Q: What does ML-DFT-r2SCAN give for the (001) facet of ScAsO4 (Cmcm, orthorhombic) (from the bulk band edges)?
A: The ionization potential (IP) is 6.26 eV.

Task: estimate the ML-DFT-r2SCAN result for the (10-2) surface of C4H9N7 (P21/m) (from the bulk band edges).
Answer: ionization potential (IP) 6.25 eV

Q: What does ML-DFT-r2SCAN give for the (010) surface of GdBiFe2O6 (Pmc21) (from the bulk band edges)?
A: The ionization potential (IP) is 5.82 eV.

Task: estimate the ML-DFT-r2SCAN result for the (11-20) facet of SrCN2 (R-3c, rhombohedral) (from the bulk band edges).
Answer: ionization potential (IP) 4.50 eV

Q: What does ML-DFT-HSE06 give for the (12-1) facet of Rb6AlP3 (P2_1/m, monoclinic) (from the bulk band edges)?
A: The ionization potential (IP) is 2.01 eV.

Task: estimate the ML-DFT-r2SCAN result for the (10-12) facet of Na2TiF6 (P321, trigonal) (from the bulk band edges).
Answer: ionization potential (IP) 9.94 eV

Task: estimate the ML-DFT-HSE06 result for the (041) facet of Sr5Ga2P6 (Pbam, orthorhombic) (from the bulk band edges).
Answer: ionization potential (IP) 3.66 eV

Task: estimate the ML-DFT-r2SCAN result for the (2-1-19) facet of La3Th3PaO13 (R3, rhombohedral) (from the bulk band edges).
Answer: ionization potential (IP) 5.69 eV

Q: What does ML-DFT-HSE06 give for the (102) facet of Al4CON2 (I-42m, tetragonal) (from the bulk band edges)?
A: The ionization potential (IP) is 6.08 eV.

Task: estimate the ML-DFT-HSE06 result for the (10-2) facet of In2O(VO4) (P-1, triclinic) (from the bulk band edges).
Answer: ionization potential (IP) 6.32 eV

Q: What does ML-DFT-r2SCAN give for the (201) facet of Mg2V2O7 (C2/m, monoclinic) (from the bulk band edges)?
A: The ionization potential (IP) is 8.54 eV.

Task: estimate the ML-DFT-HSE06 result for the (100) surface of Be2PdI6 (C2/m) (from the bulk band edges).
Answer: ionization potential (IP) 6.48 eV

Q: What does ML-DFT-HSE06 give for the (100) facet of Zn2AlS2N (Cmc2_1, orthorhombic) (from the bulk band edges)?
A: The ionization potential (IP) is 6.75 eV.

Q: What does ML-DFT-HSE06 give for the (001) facet of Ca2Cu3O4Br2 (I4/mmm, tetragonal) (from the bulk band edges)?
A: The ionization potential (IP) is 6.75 eV.

Task: estimate the ML-r2SCAN+rVV10 result for the (010) surface of Mg4TiN4 (Cmcm) (from the bulk band edges).
Answer: ionization potential (IP) 4.42 eV

Q: What does ML-DFT-HSE06 give for the (10-1) surface of K2BaTiS5 (P21) (from the bulk band edges)?
A: The ionization potential (IP) is 4.39 eV.